# Values estimated by a neural network for known or invented materials

ML-r2SCAN+rVV10 gives CoSi (110) on Fe3Al2Si4 (001) a contact potential of 0.9 eV.

ML-r2SCAN+rVV10 gives CoGa3 (100) on NdSb (100) a contact potential of 0.5 eV.

ML-r2SCAN+rVV10 predicts that Immm Ti3B4(001) on I4/mmm In(001) has a contact potential of -0.2 eV.

ML-r2SCAN+rVV10 gives NiSi (111) on Mg (0001) a contact potential of 0.8 eV.

ML-r2SCAN+rVV10 predicts that NiTe2 (0001) on Ru (0001) has a contact potential of -0.4 eV.

ML-r2SCAN+rVV10 gives TiSe2 (0001) on Nb (110) a contact potential of 0.8 eV.

ML-r2SCAN+rVV10 gives Fe3Al (110) on Hf5Ge3 (10-10) a contact potential of 0.9 eV.

ML-r2SCAN+rVV10 predicts that NiSb2 (101) on PtAl (100) has a contact potential of 0.1 eV.

ML-r2SCAN+rVV10 predicts that ScRh3 (111) on Mn2Au (110) has a contact potential of -0.2 eV.

ML-r2SCAN+rVV10 gives P-3m1 ZrTe2(0001) on Fd-3m LaNi2(110) a contact potential of 2.0 eV.

ML-r2SCAN+rVV10 gives Cr3C2 (001) on Pt2Si (100) a contact potential of -0.6 eV.

ML-r2SCAN+rVV10 gives Fd-3m HfMo2(100) on Pm-3m Sc3InN(110) a contact potential of 0.9 eV.

ML-r2SCAN+rVV10 gives Mo (110) on CoSi2 (110), lattice match 4 a contact potential of -0.3 eV.

ML-r2SCAN+rVV10 gives Zr3AlN (010) on Sb (0001) a contact potential of -0.3 eV.

ML-r2SCAN+rVV10 gives Rh (100) on Co2MnSn (100) a contact potential of 0.9 eV.

ML-r2SCAN+rVV10 gives Al (111) on MoP2 (111) a contact potential of -0.7 eV.

ML-r2SCAN+rVV10 gives SrHg (100) on Pt2Ge (10-10) a contact potential of -1.9 eV.

ML-r2SCAN+rVV10 gives Sr (0001) on ThGe (100) a contact potential of -1.1 eV.

ML-r2SCAN+rVV10 gives Ir (110) on Ir (111) a contact potential of -0.6 eV.

ML-r2SCAN+rVV10 gives Cr (111) on Cu (111), lattice match 2 a contact potential of -1.1 eV.

ML-r2SCAN+rVV10 gives I4/mmm ZrAl3(001) on I4/mmm TiAl3(001) a contact potential of -0.1 eV.

ML-r2SCAN+rVV10 gives WN (0001) on CrB (010) a contact potential of 0.9 eV.

ML-r2SCAN+rVV10 gives Pt2Ge (10-10) on Nb5Te4 (100) a contact potential of 0.9 eV.

ML-r2SCAN+rVV10 predicts that SrPd2 (100) on Pd4S (001) has a contact potential of -1.1 eV.

ML-r2SCAN+rVV10 gives Ta2AlC (0001) on LaRh2 (111) a contact potential of 2.0 eV.

ML-r2SCAN+rVV10 gives AlB2 (10-12) on WSi2 (001) a contact potential of 0.1 eV.

ML-r2SCAN+rVV10 gives Na (100) on hexagonal La (0001) a contact potential of -0.7 eV.

ML-r2SCAN+rVV10 predicts that FePt (100) on Cr2AlC (0001) has a contact potential of 0.0 eV.

ML-r2SCAN+rVV10 gives Im-3m Nb(110) on Pm-3m NbRh3(100) a contact potential of 0.0 eV.

ML-r2SCAN+rVV10 gives Ti3AlN (110) on PdSb2 (100), lattice match 3 a contact potential of -1.2 eV.

ML-r2SCAN+rVV10 gives Pd2Si (0001) on Cu (110), lattice match 3 a contact potential of 0.0 eV.

ML-r2SCAN+rVV10 gives Fm-3m ZrC(100) on Pm-3m MgAg(100) a contact potential of 0.2 eV.